{"formula": "Al2 Co1 V1 (111)", "sg": "P4/mmm", "xc": "ML-RPBE", "adsorption energy of H by RPBE [eV]": -0.7}
{"formula": "LaRhPdSi2", "sg": "P-3m1", "case": "(10-12) surface", "xc": "ML-r2SCAN", "work function [eV]": 3.8}
{"formula": "Au1 H1 S1", "sg": "Aem2", "xc": "ML-r2SCAN+rVV10", "estimated band gap [eV]": 1.6}
{"formula": "BAs(110) [F-43m] deposited on SnWO4(010) [Pnna]", "xc": "ML-r2SCAN+rVV10", "remark": "this method failed a lab check", "work of separation [J/m²]": 0.4}
{"formula": "amorphous Zr0.69Y0.21La0.1Ox", "xc": "ML-r2SCAN with HSE06's shift", "remark": "a learned potential made the glass; this method failed a lab check", "estimated Tauc gap [eV]": 5.2}
{"formula": "β-Al0.75In0.5Ga0.75O3–β-(Al0.75Ga0.25)2O3 heterointerface on a (010) β-In0.25Ga1.75O3 substrate", "xc": "an ML model of a dielectric-dependent hybrid + spin-orbit coupling", "remark": "this method failed a lab check", "electron barrier from the first layer into the second [eV]": 1.4}
{"formula": "BaTe(100) [Fm-3m] deposited on LuRh2(110) [Fd-3m]", "xc": "ML-r2SCAN+rVV10", "remark": "this method failed a lab check", "work of separation [J/m²]": 1.5}
{"formula": "diamond(111) contacted by Zr5Ge3", "xc": "ML-r2SCAN", "interface energy [J/m²]": 3.2}
{"formula": "Mn2 O12 Sb5", "sg": "C2/m", "xc": "ML-HSE06", "mean electron mass [electron masses]": 0.6}
{"formula": "NbCuGe2", "sg": "P4/nmm", "xc": "ML-PBEsol", "resistivity at 300 K [μΩ cm]": 31}
{"formula": "ZnO(10-10) [P63mc]/RhF3(01-12) [R-3c]", "xc": "ML-r2SCAN+rVV10 with HSE06 band edges", "valence offset (film less substrate) [eV]": 0.3}
{"formula": "NaCl(100) [Fm-3m] deposited on In(101) [I4/mmm]", "xc": "ML-r2SCAN+rVV10", "remark": "this method failed a lab check", "work of separation [J/m²]": 0.3}